Surrogate-model predictions

| crystal | space group | case | theory | remark | result |
|---|---|---|---|---|---|
| zinc-blende boron arsenide | - | Ti–Be defect pair (Ti_B–Be_i) | ML-predicted hybrid DFT (HSE06) | - | binding energy (positive if they attract) (Ti_B(0) + Be_i(0) → Ti_B–Be_i(0)) 0.34 eV |
| gallium phosphide | - | Al–Cl defect pair (Al_Ga–Cl_i) | estimated hybrid DFT (HSE06) | - | binding energy (positive if they attract) (Al_Ga(0) + Cl_i(0) → Al_Ga–Cl_i(0)) 0.3 eV |
| alpha-alumina | R-3c | Hf–Mn defect pair (Hf_Al–Mn_i) | ML-estimated hybrid DFT (HSE06) | shallow levels aren't counted | transition level above valence band (0/-1) 7.09 eV |
| cubic yttrium oxide | Ia-3 | Ga–Nb defect pair (Ga_Y–Nb_Y) | surrogate hybrid DFT (HSE06) | - | binding energy (positive if they attract) (between neutral defects) 0.33 eV |